Estimated by a model fitted to DFT

Crystal, Space group, System, Theory, Remark, Result
4H-silicon carbide, P6_3mc, defect pair of C on the Si site and a Pt-on-Si substitution, ML-hybrid DFT (HSE06), -, binding energy E_b (positive = bound) for neutral pair from neutral constituents 0.42 eV
zinc-blende ZnSe, F-43m, Sn on Zn's site next to interstitial C, ML-hybrid DFT (HSE06), -, binding energy E_b (positive = bound) for Fermi level at the valence band maximum -0.83 eV
hexagonal boron nitride, P6_3/mmc, "Cr_i diffusion, neutral charge state", ML-DFT (r2SCAN), -, migration barrier 0.34 eV
wurtzite zinc oxide, P6_3mc, "diffusion of the N_O-V_O complex, 1- charge state", estimated hybrid DFT (HSE06), -, migration barrier 2.84 eV
CuAu-I ordered InGaAs2, P-4m2, "gallium divacancy, an ordered alloy", ML-hybrid DFT (HSE06), shallow levels aren't counted, double acceptor level (−/2−) above E_v 0.18 eV
Sc2O3, Ia-3, "Br migration by the interstitial mechanism, bixbyite, charge -1", ML-DFT (r2SCAN), -, migration barrier 1.71 eV
zincblende gallium arsenide, -, defect pair of a B-on-Ga substitution and Ni at an interstitial site, surrogate hybrid DFT (HSE06), -, binding energy E_b (positive = bound) for neutral pair from neutral constituents 0.17 eV
monoclinic hafnium oxide, P2_1/c, defect pair of a C-on-O substitution and a K-on-Hf substitution, ML-hybrid DFT (HSE06), shallow levels aren't counted, transition level (3+/+) above E_v 2.36 eV
diamond cubic Si, Fd-3m, Pt on Si's site next to interstitial K, ML-hybrid DFT (HSE06), -, binding energy E_b (positive = bound) for (Pt_Si-K_i)⁻ formed from Pt_Si⁻ + K_i⁺ + e⁻ 0.81 eV
α-quartz silica, P3_221, "H_i diffusion, 1- charge state", ML-DFT (r2SCAN), -, migration barrier 0.83 eV
anatase (titanium dioxide), -, defect pair of a Mg-on-Ti substitution and a Na-on-Ti substitution, ML-estimated hybrid DFT (HSE06), shallow levels aren't counted, donor level (+/0) above E_v 1 eV
wurtzite gallium nitride, P6_3mc, defect pair of a Ca-on-Ga substitution and Cr at an interstitial site, ML-estimated hybrid DFT (HSE06), -, binding energy E_b (positive = bound) for Fermi level at the conduction band minimum 0.51 eV